Estimates for ideal, clean interfaces

Calculations on the F-43m BN(111)A/P-3c1 Mg4Ta2O9(0001) interface with surrogate r²SCAN+rVV10 yield a work of separation of 2.63 J/m².
With surrogate r²SCAN+rVV10, we obtain for Al(001) on a CaF2(111) substrate (remark: this method failed a lab check: a work of adhesion's change between two substrates) a work of separation of 0.3 J/m².
Calculations on the I4/mcm Ta2Si(112)/Fd-3m LiGa(111) interface with surrogate r²SCAN+rVV10 yield a work of separation of 2.2 J/m².
Calculations on the Cmcm LaRh(001)/Imma Zn2SnO4(001) [spinel (100)] interface with surrogate r²SCAN+rVV10 (remark: this method failed a lab check: work of separation) yield a work of separation of 2.93 J/m².
With surrogate r²SCAN+rVV10, we obtain for the I4_1/amd Sn(110)/R-3m RbLaO2(0001) interface (remark: this method failed a lab check: work of separation) a work of separation of 0.31 J/m².
With surrogate r²SCAN+rVV10, we obtain for the Fm-3m ScSe(100)/F-43m GaSb(100) interface (remark: this method failed a lab check: work of separation) a work of separation of 0.92 J/m².
Calculations on the P6_3/mmc Os(0001)/Cmcm CsCuO(100) interface with surrogate r²SCAN+rVV10 (remark: this method failed a lab check: work of separation) yield a work of separation of 1.31 J/m².
With surrogate r²SCAN+rVV10, we obtain for the P6_3mc Ru7B3(0001)/P6_3/mmc Co(0001) interface a work of separation of 4.74 J/m².
With surrogate r²SCAN+rVV10, we obtain for the I4/mmm SrGa4(112)/Fm-3m Ir2P(100) interface a work of separation of 3.9 J/m².
Calculations on Fm-3m TaC(100) on I-42d CuAlSe2(110) with surrogate r²SCAN+rVV10 (remark: this method failed a lab check: work of separation) yield a work of separation of 0.85 J/m².
With surrogate r²SCAN+rVV10, we obtain for Pm-3m ScAl3(110) on P63/mmc TiSe(10-10) a work of separation of 1.46 J/m².
Calculations on the Fd-3m Ti2C(111)/Pmmn Cu3Al(100) interface with surrogate r²SCAN+rVV10 yield a work of separation of 4.15 J/m².
Calculations on the Pm-3m FeNi3(100)/I4/mmm HfH2(112) interface with surrogate r²SCAN+rVV10 yield a work of separation of 3.5 J/m².
Calculations on the P-4m2 CdZnTe2(112) [zincblende (110)]/C2/m BaBiO3(10-1) interface with surrogate r²SCAN+rVV10 yield a work of separation of 0.92 J/m².
Calculations on CoAl(110) on a B-terminated NbB2(0001) substrate with surrogate r²SCAN+rVV10 (remark: this method has passed no lab check, and failed one on pairs that react) yield a work of separation of 4.02 J/m².
Calculations on P4/mmm FeNi(101) on P-3m1 Sc2C(10-10) with surrogate r²SCAN+rVV10 yield a work of separation of 2.53 J/m².